Surrogate-model predictions for possibly hypothetical materials

## Pt3Mo/amorphous ZrO2, with 4.5 interfacial O atoms per nm²
ML-r²SCAN results
remark: a learned potential made the glass; this method failed a lab check
effective work function: 5.24 eV

## Ag3Ba on amorphous HfO2
ML-r²SCAN results
remark: a learned potential made the glass; this method failed a lab check
effective work function: 3.33 eV

## Pb/amorphous SiO2
ML-r²SCAN results
remark: a learned potential made the glass; this method failed a lab check
effective work function: 3.89 eV

## Y3Ni/amorphous HfO2, with 7 interfacial O atoms per nm²
ML-r²SCAN results
remark: a learned potential made the glass; this method failed a lab check
effective work function: 3.32 eV

## largely disordered CdTl/amorphous ZrO2
ML-r²SCAN results
remark: a learned potential made the glass; this method failed a lab check
effective work function: 3.87 eV

## Zr3Si on amorphous ZrO2
ML-r²SCAN results
remark: a learned potential made the glass; this method failed a lab check
effective work function: 3.69 eV

## Ba3Nb on amorphous Al2O3
ML-r²SCAN results
remark: a learned potential made the glass; this method failed a lab check
effective work function: 3.26 eV

## Sr3Tc/amorphous Al2O3
ML-r²SCAN results
remark: a learned potential made the glass; this method failed a lab check
effective work function: 3.26 eV

## crystalline LaZr/amorphous HfO2
ML-r²SCAN results
remark: a learned potential made the glass; this method failed a lab check
effective work function: 3.35 eV

## Zr3Fe/amorphous Al2O3
ML-r²SCAN results
remark: a learned potential made the glass; this method failed a lab check
effective work function: 3.64 eV

## AuNi/amorphous HfSiO4
ML-r²SCAN results
remark: a learned potential made the glass; this method failed a lab check
effective work function: 4.88 eV

## SbTa/amorphous HfSiO4, with 7 interfacial O atoms per nm²
ML-r²SCAN results
remark: a learned potential made the glass; this method failed a lab check
effective work function: 5.02 eV

## crystalline Pb3W/amorphous Al2O3
ML-r²SCAN results
remark: a learned potential made the glass; this method failed a lab check
effective work function: 4.09 eV

## Cu3Ti/amorphous HfO2
ML-r²SCAN results
remark: a learned potential made the glass; this method failed a lab check
effective work function: 3.82 eV

## TiSi3 on amorphous ZrO2
ML-r²SCAN results
remark: a learned potential made the glass; this method failed a lab check
effective work function: 3.99 eV

## Mg3Ba/amorphous Al2O3
ML-r²SCAN results
remark: a learned potential made the glass; this method failed a lab check
effective work function: 3.27 eV